Learned estimates of DFT results for materials that may not exist

We ran ML-r2SCAN shifted to the HSE06 gap on InCa₃N₃ (P6₃/m) and found that its refractive index at 589 nm (E ⊥ c) is 2.89.
When BP(110) contacted by ZrZn is calculated with ML-r2SCAN with HSE06 band edges (remark: this method failed a lab check), the ΦBp is 0.74 eV.